Machine-learning estimates, not calculations

crystal	space group	system	functional	remark	result
ZrSiO₄	I4₁/amd	lanthanum-tellurium pair (LaZr–TeO)	ML-estimated HSE06 hybrid DFT	shallow levels aren't counted	transition level above valence band (+1/0) 2.08 eV
α-quartz GeO₂	P3₁21	chlorine-cobalt pair (Clᵢ–Coᵢ)	estimated HSE06 hybrid DFT	shallow levels aren't counted	transition level above valence band (+2/+1) 2.14 eV